Task: estimate the ML-r2SCAN+rVV10 result for amorphous GeAsSbSe (atomic ratio Ge:As:Sb:Se = 9:3:15:73) (remark: a learned potential made the glass).
Answer: tensile modulus 16 GPa

Q: What does ML-DFT-r2SCAN give for PtP2O6 in Pmna (remark: without LO-TO splitting)?
A: The ω_max(Γ) is 1248 1/cm.

Q: What does ML-r2SCAN+rVV10 give for orthorhombic RbAgMgS₂ (201) in Cmme?
A: The surface energy is 0.5 J/m2.

Task: estimate the ML-r2SCAN+rVV10 result for Sr(001) on Ta2O5(100) (B-type pentoxide structure) (remark: this method failed a lab check).
Answer: interfacial cleavage energy 1.5 J/m2

Task: estimate the ML-r2SCAN, with HSE06's ε∞ result for rhombohedral MgMn₇V₁₂O₃₂ in R32.
Answer: static relative permittivity 17

Task: estimate the ML-r2SCAN+rVV10 result for the (101) surface of SrCoC in P4/nmm.
Answer: workfunction 3.1 eV

Task: estimate the ML-DFT-HSE06 result for interstitial Ca in Ca2ZnO3 in Pnma (remark: further charges may be stable).
Answer: donor level (+/0) above E_v 4.4 eV

Task: estimate the ML-DFT-r2SCAN result for YFeAuP2 in I-4m2.
Answer: enthalpy of formation -0.7 eV per atom